# Learned estimates of DFT results (not first-principles results)

- cobalt containing dissolved technetium at 550 kelvin: ML-r2SCAN grain boundary segregation free energy -0.24 eV
- palladium containing dissolved iridium at 850 kelvin: ML-r2SCAN grain boundary segregation free energy -0.13 eV
- tungsten containing dissolved hafnium at 750 kelvin: ML-r2SCAN grain boundary segregation free energy -0.63 eV
- Ca in Ru at 550 K: ML-r2SCAN grain boundary segregation free energy -1.16 eV
- aluminum containing dissolved hydrogen at 900 kelvin: ML-r2SCAN grain boundary segregation free energy -0.18 eV
- iridium containing dissolved potassium at 550 kelvin: ML-r2SCAN grain boundary segregation free energy -2.13 eV
- silver containing dissolved technetium at 500 kelvin: ML-r2SCAN grain boundary segregation free energy -0.04 eV
- aluminum containing dissolved boron at 400 kelvin: ML-r2SCAN grain boundary segregation free energy -0.88 eV
- ruthenium containing dissolved sodium at 900 kelvin: ML-r2SCAN grain boundary segregation free energy -0.92 eV
- copper containing dissolved lithium at 750 kelvin: ML-r2SCAN grain boundary segregation free energy -0.23 eV
- Ca in hcp Co at 700 K: ML-r2SCAN grain boundary segregation free energy -1.35 eV
- oxygen in hexagonal close-packed cobalt at 800 K: ML-r2SCAN grain boundary segregation free energy -0.86 eV
- copper containing dissolved tellurium at 650 kelvin: ML-r2SCAN grain boundary segregation free energy -0.94 eV
- tin in hexagonal close-packed cobalt at 850 K: ML-r2SCAN grain boundary segregation free energy -0.55 eV
- Cd in Ti at 600 K: ML-r2SCAN grain boundary segregation free energy -0.26 eV
- cobalt containing dissolved rhodium at 500 kelvin: ML-r2SCAN grain boundary segregation free energy -0.24 eV